Estimates for ideal, clean interfaces

1. orthorhombic BaPd(010)/cubic SrF$_{2}$(110): estimated r2SCAN+rVV10 (remark: this method failed a lab check: work of separation) W$_{sep}$ 0.4 J m-2
2. tetragonal Hf$_{2}$Si(101)/hexagonal TiSe(10-10): estimated r2SCAN+rVV10 W$_{sep}$ 1.8 J m-2
3. rhombohedral Ti$_{8}$C$_{5}$(01-15)/fcc Au(111): estimated r2SCAN+rVV10 W$_{sep}$ 3.23 J m-2
4. C2/m Nb2Se(001) on P4/mbm Nb3B2(111): estimated r2SCAN+rVV10 W$_{sep}$ 2.96 J m-2
5. P4/mmm SrNb4O6(001) on P-62m TaN(11-20): estimated r2SCAN+rVV10 W$_{sep}$ 1.92 J m-2
6. tetragonal Ta$_{2}$Ni(101)/monoclinic Ga$_{2}$O$_{3}$(100): estimated r2SCAN+rVV10 (remark: this method failed a lab check: work of separation) W$_{sep}$ 1.9 J m-2
7. bcc Nb(110)/cubic LuRh$_{2}$(111): estimated r2SCAN+rVV10 W$_{sep}$ 5.01 J m-2
8. CsCl-type LiTl(100)/tetragonal Ta$_{2}$Ni(101): estimated r2SCAN+rVV10 W$_{sep}$ 2.4 J m-2
9. zinc-blende AlSb(110)/cubic GaP(110): estimated r2SCAN+rVV10 W$_{sep}$ 0.89 J m-2
10. bcc Mo(110)/L21 Co$_{2}$FeAl(111): estimated r2SCAN+rVV10 W$_{sep}$ 5.04 J m-2
11. tetragonal Zr$_{2}$Ni(101)/hexagonal SrAs(10-10): estimated r2SCAN+rVV10 (remark: this method failed a lab check: work of separation) W$_{sep}$ 2.33 J m-2
12. cubic RhSi(100)/cubic SrS(100): estimated r2SCAN+rVV10 (remark: this method failed a lab check: work of separation) W$_{sep}$ 0.79 J m-2
13. Pm-3m NdHg(111) on Pm-3m VIr3(110): estimated r2SCAN+rVV10 W$_{sep}$ 3.75 J m-2
14. γ′-Cu$_{3}$Al(021)/rhombohedral B$_{6}$As(01-12): estimated r2SCAN+rVV10 (remark: this method failed a lab check: work of separation) W$_{sep}$ 2.66 J m-2
15. hexagonal NbAu$_{2}$(11-20)/rutile IrO$_{2}$(100): estimated r2SCAN+rVV10 W$_{sep}$ 3.48 J m-2
16. Sr-terminated orthorhombic perovskite-structured SrHfO$_{3}$(101) with a Sc(0001) overlayer: estimated r2SCAN+rVV10 (remark: this method failed a lab check: a work of adhesion's change between two substrates) W$_{sep}$ 1.53 J m-2
17. hexagonal LiPd(0001)/tetragonal W$_{2}$B(001): estimated r2SCAN+rVV10 W$_{sep}$ 4.3 J m-2
18. cubic ZnS(110)/orthorhombic SiS$_{2}$(110): estimated r2SCAN+rVV10 W$_{sep}$ 0.17 J m-2
19. Pm-3m SmRh(111) on Cmcm Zr3AlN(001): estimated r2SCAN+rVV10 W$_{sep}$ 3.35 J m-2
20. antifluorite Mg$_{2}$Si(111)/cubic BP(110): estimated r2SCAN+rVV10 W$_{sep}$ 0.86 J m-2
21. AgMg(110) on N-ended Ti3AlN(111) (antiperovskite structure): estimated r2SCAN+rVV10 (remark: this method has passed no lab check, and failed one on pairs that react) W$_{sep}$ 2.21 J m-2
22. MAX-phase Zr$_{2}$InN(0001)/α-BiTaO$_{4}$(010): estimated r2SCAN+rVV10 (remark: this method failed a lab check: work of separation) W$_{sep}$ 2.48 J m-2
23. AlB2-type YSi$_{2}$(11-20)/orthorhombic SrSn(010): estimated r2SCAN+rVV10 W$_{sep}$ 0.92 J m-2
24. hexagonal NdGa$_{2}$(0001)/tetragonal Zr$_{3}$GeO$_{8}$(001): estimated r2SCAN+rVV10 (remark: this method failed a lab check: work of separation) W$_{sep}$ 2.76 J m-2
25. cubic Mo$_{3}$Si(100)/orthorhombic Co$_{2}$Si(001): estimated r2SCAN+rVV10 W$_{sep}$ 4.32 J m-2
26. monoclinic TaSe$_{3}$(001)/hexagonal Pt$_{2}$Ge(10-10): estimated r2SCAN+rVV10 W$_{sep}$ 1.19 J m-2
27. hexagonal CdSe(11-20)/cubic Na$_{2}$Se(110): estimated r2SCAN+rVV10 W$_{sep}$ 0.39 J m-2
28. rhenium diboride-structured ReB$_{2}$(10−10) with a CuAu(101) overlayer: estimated r2SCAN+rVV10 (remark: this method has passed no lab check, and failed one on pairs that react) W$_{sep}$ 3.34 J m-2
29. R-3m RbSmSe2(10-11) on I4/mcm BaTe2(112): estimated r2SCAN+rVV10 W$_{sep}$ 0.49 J m-2
30. hexagonal MoN(10-11)/orthorhombic Ir$_{3}$Si$_{4}$(100): estimated r2SCAN+rVV10 W$_{sep}$ 3.32 J m-2
31. Y(0001) on ZrSiO4(100) (zircon structure): estimated r2SCAN+rVV10 (remark: this method failed a lab check: a work of adhesion's change between two substrates) W$_{sep}$ 1.91 J m-2
32. rhombohedral LaAlO$_{3}$(01-12)/orthorhombic Sb$_{2}$S$_{3}$(100): estimated r2SCAN+rVV10 W$_{sep}$ 0.56 J m-2